| compound | theory | remark | result |
|---|---|---|---|
| Cu₂SiSe₃(010)/BaSi₂O₅(100) heterojunction | ML-r2SCAN+rVV10 with HSE06 band edges | - | valence band lineup (Cu₂SiSe₃ measured from BaSi₂O₅) 1.22 eV |
| Gd₂Sn₂O₇(110)/CuGaSe₂(110) heterojunction | ML-r2SCAN+rVV10 with HSE06 band edges | 4f levels left out | valence band lineup (Gd₂Sn₂O₇ measured from CuGaSe₂) -2.49 eV |